Estimates, from a fitted model

# ML-estimated atomic volume [Å³]; ML-estimated formation enthalpy [eV/atom]
FeAs3H6O6 | 11.5 -0.93
S7Sm2Tc2 | 19.7 -1.39
Ni3FeO4Cl | 12.2 -1.36
YEuO3 | 14.5 -3.73
Mg3SeP2Pb3O14 | 13.7 -2.15
Li4Fe2O5 | 9.2 -2.00
P5BaH20NO22 | 10.1 -1.65
Bi2CSe2O2F2 | 18.2 -1.28
H8Se16Br4N8ClO4 | 18.7 0.03
Y2Os3WO12 (Pnma) | 11.9 -2.13
RbHf2P3O12 | 14.4 -3.09
Hg3S0.1Se1.9Te | 30 -0.20
Ho3S10 | 21 -1.49
AlNi2 (Pnma) | 11.6 -0.49
Cs2SbP2S7 | 29 -0.76
Ca5Ru2Br9O4 | 24 -1.98